an ML model of the study of adsorption in HSE06 (starting from r2SCAN's structures) gives a monoclinic Al8Mg2Sb(112) slab [C2/m, monoclinic] a H adsorption energy (HSE06) of -0.1 eV.
ML-r2SCAN gives tetragonal AlCu2Sc2 [P4/mbm, tetragonal] a predicted bandgap of 0.0 eV.
ML-r2SCAN predicts that a neutral vacant N site in tetragonal In3Y7N2 [I4/mmm, tetragonal] (N-rich) has a defect formation energy of 4.3 eV.
ML-r2SCAN+rVV10 with HSE06 band edges predicts that monolayer SnS on AuAl2(111) (remark: this method failed a lab check) has an electron Schottky barrier of 0.9 eV.